ML-r²SCAN with hybrid band edges gives a film of praseodymium zirconate on tungsten disulfide monolayer (remark: a learned potential made the glass; this method failed a lab check; 4f levels left out) an electron barrier of 2.86 eV.
ML-r2SCAN gives As4Ru (P1, no. 1) (calculated at 300 K) an isotopically pure lattice thermal conductivity of 18.0 W/(m K).
ML-r2SCAN predicts that Sn2Tl (I41/amd, no. 141) has a resistivity at 300 K of 33.2 μΩ cm.
ML-r²SCAN on a learned potential's paths predicts that vacancy-mediated silicon self-diffusion in AlB2-type yttrium disilicide (path: the easiest) has a migration barrier of 0.25 eV.